Compound  Symmetry  System  Theory  Remark  Result
WTc₄Bi₃  I4/mcm, #140  -  ML-r²SCAN  -  shear modulus 26.3 GPa
amorphous Ag74Zn23Mg3 oxide  -  -  ML-r²SCAN+rVV10  a learned potential made the glass  density 7.12 g/cm³
CaCu₄Ag  F4̄3m, #216  (311) surface plane  ML-r²SCAN  -  surface energy 1.23 J/m²
H in the Pt matrix (T = 800 K)  -  -  ML-r²SCAN  -  free energy of segregation to grain boundaries -0.12 eV